Learned estimates of DFT results for real and hypothetical materials (not first-principles results).

P42/mnm SnO2(101) on Fm-3m Li2O(111) was studied in ML-r2SCAN+rVV10, where its interface dipole equals 1.9 eV. SrRh in I41/amd was studied in ML-r2SCAN, where its density equals 5.8 g/cm³. Y8Se9 in R-3m was studied in ML-r2SCAN+rVV10, where its vibrational free energy (298 K) equals -36 meV/atom. Nb₅PdCo₄ in P4/mmm was studied in ML-r2SCAN, where its least unscreened plasma energy over polarisations equals 2.9 eV. Within ML-r2SCAN, LiSb₃Se₂S₃ in C2 is found to have a hole polaron mass of 0.8 m_e. CuSnO₂ in C2/m (temp. 300 K) was studied in ML-r2SCAN+U, where its lattice thermal conductivity (c) equals 6 W/(m K). TiPuMoO6 in P42nm was studied in ML-r2SCAN shifted to the HSE06 gap, where its refractive index at 589 nm equals 2.5. Within ML-r2SCAN+rVV10, PdHfSe₂ in P2₁/c (temp. 300 K) is found to have a frequency below which heat is carried (50%) of 30 cm-1. YPd₆Si in Fm3̄m was studied in ML-r2SCAN, where its states at Fermi level equals 0.25 per eV per atom. B₁₇H₁₆N₂S in P1̄ was studied in ML-r2SCAN+rVV10 shifted to the HSE06 gap, where its efficiency of an ideal solar cell 0.5 μm thick by direct absorption equals 0 %. Within ML-r2SCAN+rVV10, PuPbY₂Se₄ in P2/m is found to have a colour CIELAB (L*) of 56. Within ML-r2SCAN, MgInON in Pmc2₁ is found to have a transverse sound speed of 3.2 km/s. Sr2SnSe4 in Ama2 was studied in ML-r2SCAN+rVV10 and r2SCAN, where its hole polaron binding equals 53 meV. AgNaFeSi₄O₁₀ in P1̄ was studied in ML-HSE06, where its reflectance below the gap equals 0.057. Within ML-r2SCAN, Ca₄Ag₃Zn in Amm2 is found to have a plasmonic quality −ε1/ε2 at 633 nm of 1.3. TiMo₂AlC₂ in P6₃/mmc was studied in ML-r2SCAN, where its interband ε2 (0.5 eV) equals 38. LaRuIn₂ in Cmcm was studied in ML-r2SCAN, where its interband ε2 (1 eV) equals 22. Within ML-r2SCAN, Na5CoH8 in Cmmm is found to have a distance to the next conduction band of 0.7 eV. Within ML-r2SCAN+rVV10, Cs(110) on W₂C(111) is found to have a contact potential of -2.3 eV. Within ML-r2SCAN, Zr2Cr21SnPt3N7 in Fm-3m is found to have a bulk over shear modulus of 1.4. Within ML-r2SCAN, PuNbO₄ in C2/c is found to have a formation energy with spin-orbit coupling of -3.3 eV/atom. Sc₁₀NbC₃O₇ in R3̄ was studied in ML-r2SCAN, where its interband ε2 (0.75 eV) equals 28. Within ML-r2SCAN+rVV10, a-Bi₂₀.₉P₈.₅Hf₆O₆₄.₆ (remark: a learned potential made the glass) is found to have a mean bond length of 2.14 Å. Sr16Al24CrO48Se3 in F-43m was studied in ML-r2SCAN, where its volume equals 16 Å³ per atom.